Formula	Space group	Functional	Estimated electronic band gap [eV]
MoZnSr₂O₆	C2/m, #12	ML-r2SCAN	2.55
Mn4ZnSnGe2O11	R3m	ML-r²SCAN+U	0.90